# Surrogate-model predictions (not calculations)

Crystal  Space group  System  Functional  Remark  Result
P-3m1 Ag2F(01-11) on Pnma Sr3SiO(010)  -  -  ML-r²SCAN+rVV10  this method failed a lab check  work of separation 1.75 J m⁻²
Au6Ga10Mg13Ti8  P-1  -  ML-r²SCAN  -  predicted E_g 0.00 eV
AgBr2Cl5  P1  -  ML-HSE  -  predicted E_g 2.35 eV
F6GaSb  R-3  -  ML-r²SCAN+rVV10  -  K_0 29.5 GPa
Sc4Mn6Si8Ir3  I4/mmm  -  ML-r²SCAN  -  K_0 135 GPa
KLaO6TaY  P4mm  (100) face  ML-r²SCAN  -  ionization potential (IP) 4.66 eV
a-Si19Mg12.2Sc9.3O50N9.5  -  -  ML-r²SCAN  a learned potential made the glass  formation energy -2.78 eV per atom
amorphous silicon-carbon-oxygen-hydrogen (63 at.% Si, 16 at.% C, 11 at.% O and 10 at.% H, ρ = 2.292 g/cm³)  -  -  ML-r²SCAN+rVV10  a learned potential made the glass  E-modulus 117 GPa
sodium tetrafluoroaurate  I4/mcm  temp. 300 K  ML-r²SCAN  -  isotopically pure lattice thermal conductivity 1.60 W m-1 K-1
CaMnO5TiZn  P2_12_12_1  (001) face, from the bulk band edges  ML-HSE  -  ionization potential (IP) 5.26 eV
KZrSc2TeF8  Cc  -  ML-r²SCAN  -  clamped-ion permittivity ε_∞ computed with the r2SCAN functional 3.47
CuO2Y  P6_3/mmc  -  ML-GGA-PBEsol  -  optical dielectric constant 5.01
Nb(110) contact to ML Bi2Se3  -  -  ML-r²SCAN+rVV10 with HSE06 band edges  this method failed a lab check  n-type Schottky barrier -0.42 eV
Rh2SrZn3  Cmcm  -  ML-r²SCAN  -  predicted E_g 0.00 eV
Co3Fe2Sc  P-3m1  -  ML-r²SCAN  -  predicted E_g 0.00 eV
Fe3Mo2O20Sc4Si2  C2/m  -  ML-r²SCAN  -  hole mass 13.4 m_e
B6GaO18Sr6Y  R-3  (10-11) face, from the bulk band edges  ML-r²SCAN  -  ionization potential (IP) 6.45 eV
amorphous Hf59Ba32Si9 oxide  -  -  ML-r²SCAN  a learned potential made the glass  dielectric constant κ (static) 15.0
gold(I) sulfide  Iba2  nitrogen dopant on a sulfur site  ML-DD-RSH-CAM  further charges may be stable  transition level ε(0/-1) measured from the VBM 0.77 eV
crystalline Os3MoN4/a-Al2O3 stack, with 4.5 interfacial O atoms per nm²  -  -  ML-r²SCAN  a learned potential made the glass; this method failed a lab check  effective metal work function 5.40 eV
C15H12ClBrO5  P-1  -  ML-r²SCAN+rVV10  -  m_e* 7.7 m_e
CuHf2Pd8  P4/mmm  palladium interstitial migration, path: the easiest  ML-r²SCAN on a learned potential's paths  -  E_m 0.38 eV
InSe3YZn  Pnma  -  ML-r²SCAN and r²SCAN+rVV10  -  optical dielectric constant 8.1
Ba2I9Li6MgP  R-3m  temp. 300 K  ML-r²SCAN+rVV10  -  isotopically pure lattice thermal conductivity 0.66 W m-1 K-1
Ba4AuBi2  R-3m  -  ML-r²SCAN+rVV10  -  modulus of rigidity (G) 11.8 GPa
Ga0.9375In0.0625As/Al0.625In0.375As on a (001) In0.4375Ga0.5625As substrate  -  -  ML-HSE06 + SOC  this method failed a lab check  conduction-band edge of the second layer above that of the first layer 0.51 eV
B6PSi2  P4/mnc  -  ML-HSEsol  -  static dielectric constant ε_0 9.4
AlF6Li  R-3  (0001) face, from the bulk band edges  ML-r²SCAN  -  ionization potential (IP) 10.81 eV
a-Si26.9La9.2Al2.3O42.5N19.1  -  -  ML-r²SCAN  a learned potential made the glass  predicted band gap E_g including band-tail states 3.35 eV
AlCu2FeS4  I-42m  -  ML-r²SCAN+rVV10  -  hole mass 1.42 m_e
AuCsSe  I4_1/a  -  ML-r²SCAN and r²SCAN+rVV10  -  static dielectric constant ε_0 7.1
Ca6Pd3Sb  P2_1/c  -  ML-r²SCAN  -  formation energy from the elements -0.70 eV per atom